These calculated values have been blurred a little, so none is exact

Task: estimate the approximate HSE06 hybrid DFT result for Sc on Hf's site next to W on Hf's site in monoclinic HfO2 in P21/c.
Answer: association energy (> 0 is attractive) for Sc_{Hf}¹⁻ + W_{Hf}¹⁻ → (Sc_{Hf}-W_{Hf})²⁻ -0.15 eV

Q: What does approximate HSE06 hybrid DFT give for Cd on Ga's site next to interstitial F in wurtzite GaN in P63mc (remark: Cd_Ga–F_i can rearrange into a lower defect; F_i can rearrange into a lower defect)?
A: The association energy (> 0 is attractive) for Cd_{Ga}¹⁻ + F_{i}⁰ → (Cd_{Ga}-F_{i})¹⁻ is 0.76 eV.